Surrogate-model predictions

According to ML-predicted HSE06, F on O's site next to S on O's site in polar orthorhombic HfO2 has an equilibrium binding energy at the host's own trapped hole's level of -1.23 eV. According to surrogate HSE06, Ta on Al's site next to interstitial Cu in θ-Al2O3 (C2/m) (remark: shallow levels aren't counted) has a E(+1/0) − E_VBM of 5.58 eV. At the ML-estimated HSE06 level, a F atom at an interstitial site beside a B_Si substitution in 4H-SiC (P63mc) shows a binding energy when E_F lies at the conduction band's bottom of -0.52 eV.